A fitted model's guesses (not simulated directly):

[ML-r2SCAN+rVV10] Zn3Ca3Te2Se4 [P21/m], at 300 K: four phonon percent of heat carrying phonons scattering = 11.0
[ML-r2SCAN meta-GGA] calcite-type CrBO3, at 300 K: four phonon percent of heat carrying phonons scattering = 2.71